Estimated by a model fitted to DFT

Formula	Method	Remark	Work of separation [J/m²]
L12 Ni$_{3}$Si (111)/cubic Fe (110) interface	ML-r2SCAN+rVV10	-	4.5
P4/mbm YB4(100) on R-3m Ba2PCl(0001)	ML-r2SCAN+rVV10	this method failed a lab check: work of separation	0.6
P63/mmc AuSn(0001) on P6/mmm BaAg5(0001)	ML-r2SCAN+rVV10	-	1.99
polar orthorhombic ZrO$_{2}$ (100)/cubic BaTe (100) interface	ML-r2SCAN+rVV10	-	0.86
orthorhombic Nb$_{3}$B$_{4}$ (001)/L12 ThRh$_{3}$ (110) interface	ML-r2SCAN+rVV10	-	5.21
antifluorite Rh$_{2}$P (110)/cubic TaN (100) interface	ML-r2SCAN+rVV10	-	2.92
monoclinic Nb$_{2}$O$_{5}$ (100)/B1 NaH (100) interface	ML-r2SCAN+rVV10	-	0.63
P63mc Ru7B3(10-10) on P63/m AcCl3(10-10)	ML-r2SCAN+rVV10	this method failed a lab check: work of separation	0.99
trigonal Sc$_{2}$C (0001)/tetragonal PbTiO$_{3}$ (100) interface	ML-r2SCAN+rVV10	this method failed a lab check: work of separation	2.91
interface between Ni (111) and TaSi$_{2}$ (0001)	ML-r2SCAN+rVV10	this method has passed no lab check, and failed one on pairs that react	4.71
hexagonal ZrNi$_{3}$ (0001)/β-Co (110) interface	ML-r2SCAN+rVV10	-	3.97
Pm-3m ScAl3(100) on Fm-3m Co2MnGa(100)	ML-r2SCAN+rVV10	-	5.18